Q: What does ML-DFT-r2SCAN give for the Pb impurity in Ag at T = 500 K?
A: The free energy of grain boundary segregation is -0.32 eV.

Task: estimate the ML-DFT-r2SCAN result for the Ba impurity in Ag at T = 700 K.
Answer: free energy of grain boundary segregation -1.33 eV